{"compound": "NdPtSe₃", "space_group": "Cmcm, no. 63", "method": "ML-DFT-r2SCAN", "plasma frequency [eV]": 2.50}
{"compound": "CuGaMgRu", "space_group": "Pmmm, no. 47", "method": "ML-DFT-r2SCAN", "plasma frequency [eV]": 5.03}
{"compound": "MgNb₄Pd₆S₉", "space_group": "Cm, no. 8", "method": "ML-DFT-r2SCAN", "plasma frequency [eV]": 1.16}
{"compound": "BrSSn", "space_group": "P4/nmm, no. 129", "method": "ML-DFT-r2SCAN", "plasma frequency [eV]": 3.45}
{"compound": "Ag₃AuLa₂Re₃Sn", "space_group": "P4mm, no. 99", "method": "ML-DFT-r2SCAN", "plasma frequency [eV]": 3.10}
{"compound": "Al₃Bi₃InRh", "space_group": "P2/m, no. 10", "method": "ML-DFT-r2SCAN", "plasma frequency [eV]": 4.10}
{"compound": "IrSe₆V₂", "space_group": "C2/m, no. 12", "method": "ML-DFT-r2SCAN", "plasma frequency [eV]": 1.58}
{"compound": "Ga5Hg19", "space_group": "I4/m", "method": "ML-DFT-r2SCAN", "plasma frequency [eV]": 5.14}